A fitted model's guesses for materials that may not exist:

[ML-r²SCAN] Ra4Sr5B6N12 (space group P-43m): net moment = 0.000 μB/atom